formula  space group  system  method  remark  result
monoclinic Rb2Ta3NbO11  No. 13  (001) facet  ML-r²SCAN  -  ionization potential 6.21 eV
SiC2N4 (110) on a gallium borate (10-14) substrate  -  -  ML-r2SCAN+rVV10 with HSE06 band edges  -  valence offset (film less substrate) 1.60 eV
Ca3MoO6  P-31c  -  ML-r²SCAN  -  energy of formation -2.91 eV per atom
monoclinic CeTm3GePdS9  No. 11  (20-1) facet, from the bulk band edges  ML-r²SCAN  4f levels left out  ionization potential 5.41 eV
monoclinic Zn2Be3Te5  No. 5  -  ML-r2SCAN+rVV10  -  mean lattice thermal conductivity with one isotope of each element at 300 K by the Boltzmann equation in r2SCAN 18.2 W/(m K)
trigonal Pt2Ga3  No. 164  -  ML-r²SCAN  without LO-TO splitting  top optical phonon 214 cm⁻¹
cubic Al8Zn15PtIn8  No. 216  (110) facet  ML-r²SCAN  -  adsorption energy of CH3 by r2SCAN 0.51 eV
Be-doped Cu at 500 K  -  -  ML-r²SCAN  -  free energy of segregation to grain boundaries -0.41 eV